Formula  Space group  Theory  Remark  Highest Γ-point phonon frequency [cm-1]
CsKNpF6  P-31c  ML-r²SCAN  without LO-TO splitting  499
Cd2AsBr  I-42d  ML-r²SCAN  without LO-TO splitting  231
Ca₂Hf₂Co₂N₄O₃  P1̄, triclinic  ML-r²SCAN  without LO-TO splitting  772
SrAl₄O₇  Pc, monoclinic  ML-r²SCAN  without LO-TO splitting  963
CsBeF₃  P2₁2₁2₁, orthorhombic  ML-r²SCAN  without LO-TO splitting  943
Mg₃Sn₂Sb₂As₄  P6₃/m, hexagonal  ML-r²SCAN  without LO-TO splitting  272
Li₂ZnMo₂O₈  R3, rhombohedral  ML-PBEsol+U  without LO-TO splitting  957
W2OsRh3  P2/c  ML-r²SCAN  without LO-TO splitting  231